Surrogate-model predictions for real and hypothetical materials (not simulated directly).

ML-HSE06 predicts that NbMnSe3 in Pnma, No. 62 has an estimated band gap of 0.00 eV.
ML-r2SCAN gives Ga4Pd3MgSr2 in P-4m2, No. 115 a formation energy per atom of -0.64 eV per atom.
ML-HSE06 predicts that La9Ba3O15N in Pm, No. 6 has an estimated band gap of 2.98 eV.
ML-r2SCAN+rVV10 predicts that OMgW3N5 in P2_1, No. 4 has a formation energy per atom of -0.96 eV per atom.
ML-r2SCAN+rVV10 predicts that Pt (111) bonded to HfN (001) (remark: this method failed a lab check) has an ideal work of separation of 4.50 J/m^2.
ML-r2SCAN+rVV10 predicts that SnZnAg2SeS3 in Cm, No. 8 has an effective mass of electrons of 0.133 m₀.
ML-r2SCAN+rVV10 with HSE06 band edges predicts that monolayer ZrNCl on Os(0001) (remark: this method failed a lab check) has an n-type barrier height of 0.36 eV.
ML-r2SCAN gives AgGaCa in P4/nmm, No. 129 a formation energy per atom of -0.36 eV per atom.